formula  space group  functional  shear modulus μ [GPa]
CoNi3  P-3m1  ML-r2SCAN meta-GGA  104